Estimated by a model fitted to DFT

With surrogate HSE06, we obtain for the nearest-neighbour configuration of Sb at a site normally held by Si and a single Be atom replacing Si in zinc-blende SiC a binding energy associated with Be_Si(0) + Sb_Si(+1) → Be_Si–Sb_Si(+1) of 0.18 eV.